Compound; Symmetry; Case; Method; Remark; Donor level (+/0) above E_v [eV]
GaAlO3; Pna21; F on O's site; ML-HSE06; further charges may be stable; 5.29